{"compound": "Ti4NbMn", "space_group": "C2/m", "method": "ML-r2SCAN", "formation energy with spin-orbit coupling [eV/atom]": -0.02}
{"compound": "LaIrPtGa5", "space_group": "Imm2", "method": "ML-r2SCAN", "formation energy with spin-orbit coupling [eV/atom]": -0.71}
{"compound": "trigonal TlSmSe₂O₈", "space_group": "P-3m1", "method": "ML-r2SCAN", "formation energy with spin-orbit coupling [eV/atom]": -1.46}
{"compound": "monoclinic Sn₂HfRb₄K₂O₉", "space_group": "Cc", "method": "ML-r2SCAN", "formation energy with spin-orbit coupling [eV/atom]": -2.09}